Formula, Space group, Functional, Result
C9H14Cl3HgN, Ama2, ML-r²SCAN+rVV10, mh* 3.7 m0
Tl3NpO4(OH)2·3H2O, "C2/c, no. 15", ML-r2SCAN, mh* 3.8 m0
LiCeAgS3, "P21/m, no. 11", ML-r2SCAN, mh* 1.95 m0
Hf3O5(OH)2, "C2/m, no. 12", ML-r²SCAN+rVV10, mh* 4.1 m0
ordered CaMg4Te1.5Se3.5, "Immm, no. 71", ML-r2SCAN, mh* 0.64 m0
Sr2Mg2InSbN2, Cm, ML-r²SCAN+rVV10, mh* 0.44 m0
AgRhSnS4, "Imma, no. 74", ML-r2SCAN, mh* 1.28 m0
K2Al3Te5S9, "P1, no. 1", ML-r²SCAN+rVV10, mh* 3.06 m0
Mg4Mo2O9, "C2/c, no. 15", ML-r²SCAN+U, mh* 7.8 m0
ordered CeOI0.5Br0.5, "P4mm, no. 99", ML-r²SCAN+U, mh* 19.5 m0
Os2HfSn, Fm-3m, ML-r2SCAN, mh* 0.182 m0
ordered AgAlSe1.5Te0.5, "C2, no. 5", "ML-HSE06 with spin-orbit coupling where it matters, averaged at 300 K, over all directions", HSE06 mean hole effective mass mh* 0.84 m0
Ca2CdO2I2, "C2/m, no. 12", ML-r²SCAN+rVV10, mh* 1.25 m0
Cu5(SeO3)4Cl2, "P-1, no. 2", ML-r²SCAN+U, mh* 11.0 m0
CsBa4LiTc2N8, Pnma, ML-r2SCAN, mh* 6.3 m0
Sr2Au2ThSe5, C2/m, ML-r²SCAN+rVV10, mh* 0.74 m0
LiRbThTe3, P-1, ML-r²SCAN+rVV10, mh* 1.57 m0
KNbO2F2, "Pbcm, no. 57", ML-r2SCAN, mh* 2.14 m0
CdCuO2, "P-4m2, no. 115", ML-r2SCAN, mh* 1.48 m0
Li2GaF5, "Immm, no. 71", ML-r²SCAN+U, mh* 5.6 m0
HfZr3Te2S6, Pnna, "ML-r²SCAN+rVV10, without spin-orbit coupling, averaged at 300 K, over all directions", average hole effective mass 0.52 m0
Cs2SbF5, Cmcm, ML-r²SCAN+rVV10, mh* 10.9 m0
Ca(NH2)2, P21/c, ML-r2SCAN, mh* 2.46 m0
Na2MoTe4O12, "C2/c, no. 15", ML-r2SCAN, mh* 3.2 m0